Approximate values: calculated results with some random noise added.

The table lists the approximate HSE06 E_seg (relative to bulk GaAs) for Mn in place of Al or Ga at the interface of Al0.5Ga0.5As on GaAs(001) (1.56×10¹⁴ per cm²) as 0.04 eV.
We report the approximate HSE06 E_seg (relative to bulk Si0.75Ge0.25) for substitutional S on Ge or Si sites at the Si0.75Ge0.25/Si(001) interface (incorporated dose: 1.69x10^14 at/cm2) (remark: the alloy is an ordered stand-in) as about -0.07 eV.
The approximate HSE06 result for the E_seg (relative to bulk In0.5Al0.5As) of the fluorine interstitial at the interface between In0.5Al0.5As and the InP(001) substrate (incorporated dose: 1.43x10^14 at/cm2) is -0.01 eV.
The approximate r2SCAN data give the E_seg (relative to bulk AlAs) for a substitutional Ge impurity (Al or Ga site) at the AlAs/GaAs(001) interface (incorporated dose: 0.78x10^14 at/cm2) as about -0.09 eV.
The E_seg (relative to bulk Si0.5Ge0.5) that approximate r2SCAN assigns to C in place of Ge or Si at the interface of Si0.5Ge0.5 on Ge(001) (0.78×10¹⁴ per cm²) (remark: the alloy is an ordered stand-in) is -0.08 eV.
The approximate r2SCAN prediction for the E_seg (relative to bulk Si0.5Ge0.5) of substitutional Be on Ge or Si sites at the Si0.5Ge0.5/Si(111) interface (incorporated dose: 0.65x10^14 at/cm2) (remark: the alloy is an ordered stand-in) is 0.1 eV.
